These calculated values have been blurred a little, so none is exact.

The metastable transition level below conduction band (-1/-2) obtained with approximate HSE06 for a N-for-O substitution paired with a N-for-O substitution in m-zirconium(IV) oxide is about 3.2 eV.
For the binding energy (positive if they attract) (between neutral defects) of O on P's site next to Zn on Ga's site in zinc-blende GaP (F-43m), approximate HSE06 yields 2.0 eV.
The value we adopt for the approximate r²SCAN migration barrier (along [0 0 1]) of vacancy-assisted diffusion of substitutional Ge on Ti sites in titanium(IV) oxide (TiO<sub>2</sub>) (#136, rutile, q = -4) is about 1.82 eV.
Evaluating the conduction offset (film less substrate) for P63/mmc MoS2(0001) on P63/mmc AgAlO2(10-10) with approximate r2SCAN+rVV10 with HSE06 band edges gives about -0.51 eV.
With the approximate HSE06 functional, the binding energy (positive if they attract) (Al_Ti(-1) + Sc_Ti(-1) → Al_Ti–Sc_Ti(-2)) for a Sc-for-Ti substitution paired with an Al-for-Ti substitution in tetragonal strontium titanium trioxide (remark: sensitive to the host's soft mode; the perfect host can distort, which the reference lacks) works out to about 0.08 eV.
If approximate PBE0 is used for an O vacancy defect paired with a Sn-for-Si substitution in alpha-quartz silicon(IV) oxide (#154), the resulting transition level above valence band (0/-1) is about 6.43 eV.
For the lowest energy found relative to the nearest pair (charge -4, 4.0 Å apart) for a Sc vacancy defect paired with a N-for-O substitution in cubic scandium sesquioxide (#206), the approximate r²SCAN value is -0.5 eV.
The entry for vacancy-assisted diffusion of substitutional P on N sites in tantalum(III) nitride (TaN) (#187, WC-type) records the approximate r²SCAN top of the highest hop in which the guest moves as 4.5 eV.
Q: What is the approximate PBE0 binding energy (positive if they attract) (Mg_Si(-2) + P_Si(+1) → Mg_Si–P_Si(-1)) for a P-for-Si substitution paired with a Mg-for-Si substitution in α-quartz silicon(IV) oxide? A: about 2.96 eV.
For Cl_i at the In<sub>0.25</sub>Ga<sub>0.75</sub>N/GaN(0001) heterointerface (2.85×10¹⁴/cm²), we find the approximate HSE06 segregation energy (from the interior of In0.25Ga0.75N) to be about -0.26 eV.
Turning to Co(0001) on BiOCl(001) (matlockite structure) (remark: this method failed a lab check: a work of adhesion's change between two substrates), the approximate r2SCAN+rVV10 work of separation amounts to 0.35 J/m².
The entry for the crystalline ZrC/a-HfO<sub>2</sub> interface, with 7 interfacial O atoms per nm² (remark: a learned potential made the glass) records the approximate r²SCAN unrelaxed work of separation as 3.16 J/m².
Next is WTeSe on ZrSeS (remark: this method failed a lab check: barrier for holes), where approximate r2SCAN+rVV10 with HSE06 band edges puts the hole barrier from the lower sheet into the upper at -0.59 eV.
The entry for an Y(0001)/LaOBr(001) stack records the approximate r2SCAN+rVV10 with HSE06 band edges electron barrier as 1.0 eV.
Question: For RbI(110) grown on ZnAs<sub>2</sub>(100), what is the conduction offset (film less substrate) in approximate r2SCAN+rVV10 with HSE06 band edges? Answer: 1.4 eV.
When a Σ19(331) boundary in cobalt with carbon replacing the host atom at the spacious site is treated with approximate LDA (VASP), the segregation energy per defect is -0.48 eV.
